Within ML-r2SCAN+rVV10, Si5Ag2Sb2Se6S8 (C2/c) is found to have a volumetric mass density of 3.89 g/cc.